Estimated by a model fitted to DFT

P63/mmc Ti(0001) on P4/nmm ZrSiSe(001) was studied in ML-predicted r2SCAN+rVV10, where its work of separation equals 2.61 J/m².

R-3m Sb(01-15) on I41/amd Sn(101) was studied in ML-predicted r2SCAN+rVV10, where its work of separation equals 0.79 J/m².

P4/nmm BaHI(001) on F-43m BeS(110) was studied in ML-predicted r2SCAN+rVV10, where its work of separation equals 0.18 J/m².

Within ML-predicted r2SCAN+rVV10, P-6m2 NbN(10-10) on P-43m Cu3TaTe4(110) (remark: this method failed a lab check: work of separation) is found to have a work of separation of 0.6 J/m².